Output of a DFT surrogate for known or invented materials

bismuth-II, dilute Y dopant by ML-r2SCAN+rVV10 => enthalpy of solution from the pure element -1.32 eV
Al [Im-3m], dilute La solute by ML-r²SCAN => enthalpy of solution from the pure element 0.31 eV
platinum, dilute Mn dopant by ML-r²SCAN => enthalpy of solution from the pure element -2.15 eV
copper, dilute Hf dopant by ML-r²SCAN => enthalpy of solution from the pure element 0.60 eV
Sb [R-3m], dilute Mn solute by ML-r2SCAN+rVV10 => enthalpy of solution from the pure element 0.63 eV
hexagonal zirconium [P6/mmm, No. 191], dilute Hf dopant by ML-r²SCAN => enthalpy of solution from the pure element 0.09 eV
Ti [P63/mmc], dilute S solute by ML-r²SCAN => enthalpy of solution from the pure element -1.33 eV
Ga [P6/mmm], dilute Al solute by ML-r²SCAN => enthalpy of solution from the pure element 0.29 eV